Estimated by a model fitted to DFT

Task: estimate the ML-hybrid DFT (HSE06) result for a Ta_Ga-F_O pair in beta-gallium(III) oxide (C2/m, no. 12).
Answer: complex binding energy ((F_O-Ta_Ga)^{2+} formed from F_O^{+} + Ta_Ga^{+}, positive means attraction) -0.56 eV

Task: estimate the surrogate hybrid DFT (HSE06) result for a Cl_i-Ta_Zr pair in baddeleyite (zirconium dioxide).
Answer: complex binding energy ((Ta_Zr-Cl_i)^{3+} formed from Ta_Zr^{+} + Cl_i^{2+}, positive means attraction) -0.31 eV

Q: What does ML-estimated hybrid DFT (HSE06) give for C on Zr's site next to Ta on Hf's site in HfZrO4 (Pc) (an ordered alloy) (remark: shallow levels aren't counted)?
A: The E_c − ε(+/2+) is 4.76 eV.

Task: estimate the ML-predicted hybrid DFT (HSE06) result for a La_Hf-Cu_Hf pair in ferroelectric orthorhombic hafnia.
Answer: complex binding energy ((Cu_Hf-La_Hf)^{-} formed from Cu_Hf^{0} + La_Hf^{-}, positive means attraction) 1.1 eV

Task: estimate the surrogate hybrid DFT (HSE06) result for a Ni_i-Fe_Ga pair in wurtzite gallium(III) nitride (remark: shallow levels aren't counted).
Answer: E_c − ε(-/0) 0.57 eV

Q: What does ML-hybrid DFT (HSE06) give for a Ni_i-H_i pair in alpha-aluminum oxide?
A: The complex binding energy (neutral defects, positive means attraction) is 1.02 eV.

Q: What does estimated hybrid DFT (HSE06) give for a V_Si-Lu_C pair in 4H-silicon carbide?
A: The complex binding energy (p-type limit, E_F = E_v, positive means attraction) is 5.05 eV.

Q: What does ML-predicted hybrid DFT (HSE06) give for Cr on Si's site next to Pt on Si's site in diamond cubic Si (Fd-3m)?
A: The complex binding energy (neutral defects, positive means attraction) is 1.01 eV.

Task: estimate the ML-estimated hybrid DFT (HSE06) result for C on O's site next to interstitial H in anatase TiO2 (I41/amd).
Answer: complex binding energy (n-type limit, E_F = E_c, positive means attraction) 0.9 eV

Task: estimate the ML-estimated hybrid DFT (HSE06) result for a Cu_i-Lu_Si pair in alpha-quartz silicon dioxide.
Answer: complex binding energy ((Lu_Si-Cu_i)^{+} formed from Lu_Si^{0} + Cu_i^{+}, positive means attraction) 2.3 eV

Task: estimate the ML-hybrid DFT (HSE06) result for a Ga_B-C_B pair in zinc-blende boron nitride.
Answer: complex binding energy ((C_B-Ga_B)^{+} formed from C_B^{+} + Ga_B^{0}, positive means attraction) 0.17 eV

Task: estimate the surrogate hybrid DFT (HSE06) result for a Re_La-Cu_La pair in hexagonal lanthana (P-3m1, no. 164).
Answer: complex binding energy ((Cu_La-Re_La)^{3+} formed from Cu_La^{-} + Re_La^{4+}, positive means attraction) 1.09 eV